ML-r²SCAN predicts that a neutral Ga vacancy in LaRu3Ga2 (P6/mmm) (Ga-rich) has a defect formation energy of 2.44 eV.
ML-r²SCAN gives v_Ge[0] in WV6Ge (No. 200) (Ge-rich regime) a defect formation energy of 4.44 eV.
ML-r²SCAN predicts that V_Ce[0] in SnPtCe (No. 62) (Ce-rich regime) has a defect formation energy of 3.52 eV.
ML-r²SCAN predicts that a neutral O vacancy in GdV2CrO6 (Pnma) (O-rich) has a defect formation energy of 5.66 eV.
ML-r²SCAN gives V_Ir[0] in IrCo2ZnZr4 (No. 38) (Ir-rich regime) a defect formation energy of 3.16 eV.
ML-r²SCAN gives a neutral Ge vacancy in LaPt2Ge2 (P4/nmm) (Ge-rich) a defect formation energy of 1.41 eV.
ML-r2SCAN+U predicts that V_Ca[0] in Ti4Mg3CaO12 (No. 204) (Ca-rich regime) has a defect formation energy of 9.69 eV.
ML-r²SCAN predicts that V_F[0] in Ag2F5 (No. 2) (F-rich regime) has a defect formation energy of 1.65 eV.
ML-r²SCAN gives V_Rh[0] in Rh6FeNb (No. 194) (Rh-rich regime) a defect formation energy of 2.20 eV.
ML-r²SCAN gives a neutral S vacancy in KAuS2 (P4/mbm) (S-rich) a defect formation energy of 1.65 eV.
ML-r²SCAN predicts that V_Fe[0] in SnFe3 (No. 194) (Fe-rich regime) has a defect formation energy of 0.75 eV.
ML-r²SCAN predicts that V_S[0] in GaCaLiAsS (No. 166) (S-rich regime) has a defect formation energy of 5.36 eV.
ML-r2SCAN+rVV10 gives V_F[0] in SiC6N4H8F6 (No. 65) (F-rich regime) a defect formation energy of 5.57 eV.
ML-r²SCAN gives a neutral Ta vacancy in TaB (Cmcm) (Ta-rich) a defect formation energy of 4.57 eV.
ML-r2SCAN+rVV10 gives V_Te[0] in Li2Te (No. 225) (Te-rich regime) a defect formation energy of 4.57 eV.
ML-r²SCAN predicts that a neutral Mg vacancy in La3Mg9Ti16Si3Sb (P21) (Mg-rich) has a defect formation energy of 1.27 eV.
ML-r²SCAN predicts that V_O[0] in Mo2RhCsO8 (No. 164) (O-rich regime) has a defect formation energy of 4.04 eV.
ML-r²SCAN gives V_Ti[0] in Nb3Ti2C (No. 123) (Ti-rich regime) a defect formation energy of 3.00 eV.
ML-r²SCAN gives V_O[0] in AlNi2SbO6 (No. 146) (O-rich regime) a defect formation energy of 4.03 eV.
ML-r²SCAN gives V_Cs[0] in Ni3Cs (No. 156) (Cs-rich regime) a defect formation energy of 0.99 eV.
ML-r²SCAN gives V_O[0] in Bi3Gd5O12 (No. 229) (O-rich regime) a defect formation energy of 4.00 eV.
ML-r²SCAN gives V_Sr[0] in SrSi2O5 (No. 62) (Sr-rich regime) a defect formation energy of 12.02 eV.
ML-r²SCAN gives a neutral Zn vacancy in ZnSi2O5 (Pnma) (Zn-rich) a defect formation energy of 7.47 eV.
ML-r2SCAN+rVV10 gives V_Se[0] in Be6Lu2Te3Se4S2 (No. 20) (Se-rich regime) a defect formation energy of 4.54 eV.
ML-r2SCAN+rVV10 predicts that a neutral Ag vacancy in Ag2GeTe3 (Cmc21) (Ag-rich) has a defect formation energy of 0.24 eV.
ML-r2SCAN+rVV10 gives V_Cl[0] in PtHg2Cl2 (No. 164) (Cl-rich regime) a defect formation energy of 2.14 eV.
ML-r²SCAN gives V_O[0] in Ti2Hf2Na2O9 (No. 165) (O-rich regime) a defect formation energy of 6.14 eV.
ML-r²SCAN predicts that V_O[0] in In2La3O7 (No. 139) (O-rich regime) has a defect formation energy of 3.72 eV.
ML-r²SCAN predicts that V_F[0] in TiYOF5 (No. 107) (F-rich regime) has a defect formation energy of 5.32 eV.
ML-r²SCAN predicts that V_Hf[0] in AlHf2 (No. 194) (Hf-rich regime) has a defect formation energy of 2.18 eV.
ML-r2SCAN+U predicts that v_F[0] in VCaF6 (No. 164) (F-rich regime) has a defect formation energy of 4.00 eV.
ML-r²SCAN gives V_Sb[0] in Ca4Sb2Te (No. 122) (Sb-rich regime) a defect formation energy of 3.83 eV.